Machine-learning estimates for known or invented materials (not simulated directly)

Crystal	Space group	System	Theory	Remark	Result
film of Na2PtO2(001) on Ge(100), coincidence cell 3	-	-	ML-r2SCAN+rVV10 with HSE06 band edges	-	band offset VBM(film) − VBM(substrate) -1.44 eV
β-In0.25Al0.75GaO3/β-Al1.25In0.25Ga0.5O3, pseudomorphic on β-Al0.75In0.25GaO3(010)	-	-	an ML model of a dielectric-dependent hybrid with spin–orbit coupling	this method failed a lab check	band offset CBM(second layer) − CBM(first layer) 0.23 eV
(10-10)-oriented BaBe3O4 surface	P-62c	-	ML-RPBE	-	CH3 adsorption energy using the revised PBE functional of Hammer, Hansen and Nørskov 1.51 eV
PbMg8Cd3S12	P1	-	ML-r2SCAN and r2SCAN+rVV10	-	clamped-ion dielectric permittivity ε(∞) 4.55
Ba2Cu2Te4O11F2	P-1	-	ML-r²SCAN	-	electron effective mass m* 15.8 m₀
P in Cu at 700 K	-	-	ML-r²SCAN	-	free energy of grain boundary segregation -0.85 eV
Lu4In2Sn4Pd11Au3	P42/nnm	-	ML-r²SCAN	-	estimated bandgap energy 0.00 eV
ordered Cs0.75Rb0.25Au	Im-3m	-	ML-HSE	-	clamped-ion dielectric permittivity ε(∞) 5.71
Pm-3m SrTl(100) on Pnma BaCO3(100)	-	-	ML-r2SCAN+rVV10 with HSE06 band edges	this method failed a lab check	barrier height ΦBn 1.31 eV
a-Co87Mo6P7	-	-	ML-r²SCAN	a learned potential made the glass	E_form 0.07 eV per atom
(211)-oriented Cu8Se surface	I4/mmm	-	ML-r²SCAN	-	surface energy per unit area 1.12 J/m2
non-crystalline Sr0.76Si0.24OxNy (N/(N+O) = 0.17)	-	-	an ML model of a learned potential	-	ρ 4.13 g/cm3
Sn3Ti on amorphous ZrO2	-	-	ML-r²SCAN	a learned potential made the glass	unrelaxed Wad 1.13 J/m2
CuZn2	P21/m	(10-1) surface	ML-r²SCAN	-	surface energy per unit area 1.14 J/m2
La0.5Bi0.5Lu0.5Y0.5O3/BaZrSe3 on SrHf0.5Ti0.5O3(001)	-	-	an ML model of a dielectric-dependent hybrid with spin–orbit coupling	this method failed a lab check	band offset CBM(second layer) − CBM(first layer) -1.48 eV
film of Li2PdO2(001) on PrOI(001)	-	-	ML-r2SCAN+rVV10 with HSE06 band edges	4f levels left out	band offset VBM(film) − VBM(substrate) 1.77 eV
YSb(100)/NiCl2(0001) interface	-	-	ML-r2SCAN+rVV10 with HSE06 band edges	this method failed a lab check	barrier height ΦBn 0.95 eV
BaGe–GaN(10-10) interface	-	-	ML-r2SCAN with HSE06 band edges	this method failed a lab check	barrier height ΦBn 0.93 eV
ScTi6Sn4	R-3m	-	ML-r²SCAN	-	estimated bandgap energy 0.00 eV
NiP3–GaSb(100) interface	-	-	ML-r²SCAN	-	specific interfacial energy 0.72 J/m2
ZrO2/largely disordered SbLa interface	-	-	ML-r²SCAN	a learned potential made the glass	unrelaxed Wad 2.42 J/m2
K7CrTa16O48	P1	-	ML-GGA-PBEsol	-	K0 106 GPa
film of Tl2BeF4(001) on Ag2SiS3(001)	-	-	ML-r2SCAN+rVV10 with HSE06 band edges	-	band offset VBM(film) − VBM(substrate) -1.47 eV
film of Al0.7Sc0.3O1.5 on GaN	-	-	ML-r2SCAN with hybrid band edges	a learned potential made the glass; this method failed a lab check	CBO (insulator relative to the semiconductor) 2.37 eV
(021)-oriented Sr2Hf2ZrBeN6 surface	Cm	-	ML-r²SCAN	-	IP 3.43 eV
monolayer PtTe2 on Td-MoTe2	-	-	ML-r2SCAN+rVV10 with HSE06 band edges	this method failed a lab check	barrier height ΦBn 0.85 eV
Mg in Cu at 600 K	-	-	ML-r²SCAN	-	free energy of grain boundary segregation -0.46 eV
MgBeS2	I-42d	point defect Li_Mg	ML-r2SCAN with HSE06 band edges	further charges may be stable	(0/-1) charge transition level above the VBM 1.06 eV
(211)-oriented TlGaS2 surface	I-42d	-	ML-r2SCAN+rVV10	-	surface energy per unit area 0.48 J/m2
non-crystalline SiO2-Al2O3-SrO (23.5 mol% Al2O3 and 7.4 mol% SrO, balance SiO2)	-	-	ML-HSE	a learned potential made the glass	estimated band gap including tail states 5.68 eV
ML MoSSe (Se side down) supported on Ta2Se	-	-	ML-r2SCAN+rVV10	-	work per unit area to rigidly separate the interface 0.34 J/m2
Rb3La2PuS6	C2/m	-	ML-r²SCAN	without LO-TO splitting	highest-frequency Γ mode without LO–TO splitting 259 1/cm